Surrogate-model predictions

estimated HSE06 predicts that a nearest-neighbor pair of Zr at a Ga site and P on the Ga site in cubic GaAs (remark: shallow levels aren't counted) has a +3/+1 ionization level above the VBM of 0.45 eV.

ML-HSE06 gives C substituting for O next to a vacant Zn site in wurtzite ZnO (P63mc) (remark: shallow levels aren't counted) a ε(+2/0) referenced to the valence band edge of 1.56 eV.

ML-HSE06 predicts that In on Sn's site next to interstitial Na in alpha-SnO (P4/nmm) has a binding energy, neutral complex from neutral partners of 0.92 eV.

ML-predicted HSE06 gives a complex of substitutional palladium on the silicon sublattice and tungsten on the silicon site in silicon an energy released by the reaction Pd_Si(0) + W_Si(+1) → Pd_Si–W_Si(+1) of 1.29 eV.

estimated HSE06 gives the 1NN complex of a single Al atom replacing O with an interstitial O atom in α-Al2O3 a binding energy (positive if they attract) (between neutral defects) of 4.47 eV.

ML-predicted HSE06 gives a germanium atom occupying a silicon site next to substitutional lutetium on the silicon sublattice in quartz (SiO2) (P3221) (remark: shallow levels aren't counted) a ε(0/-1) − E_V of 2.02 eV.

ML-estimated r2SCAN predicts that interstitial vanadium diffusion in β-Si3N4 (No. 176) (charge state +1) has a migration barrier of 0.63 eV.

ML-estimated HSE06 predicts that an Ag atom occupying a Ga site next to a Ga interstitial in β-Ga2O3 (C2/m) has a binding energy (positive if they attract) (Ag_Ga(-1) + Ga_i(+3) → Ag_Ga–Ga_i(+2)) of 2.28 eV.

ML-estimated HSE06 gives one Hf atom in place of a host Al atom immediately neighbouring Be at an interstitial site in rhombohedral LaAlO3 (R-3c) a E_B (neutral) of 0.45 eV.

ML-HSE06 predicts that the P_Hf-Si_Hf pair in monoclinic HfO2 has a fixed-charge binding energy for P_Hf(-3) + Si_Hf(-2) → P_Hf–Si_Hf(-5) of -0.25 eV.

ML-HSE06 gives the 1NN complex of the K-on-Sr substitution with the Co interstitial in tetragonal SrTiO3 a complex binding energy for total charge +2 of 0.14 eV.

ML-HSE06 predicts that Cl migration by the vacancy mechanism in SiC (P63mc) (4H, on Si's site, paired with a vacancy of Si, charge -1) has a kinetic barrier to long-range diffusion of 5.1 eV.